Properties predicted by machine learning (not simulated directly)

* C<sub>55</sub>B<sub>24</sub>N<sub>21</sub> glass (density 3.289 g/cm³): ML-r2SCAN+rVV10 (remark: a learned potential made the glass) formation energy E<sub>f</sub> 0.2 eV atom⁻¹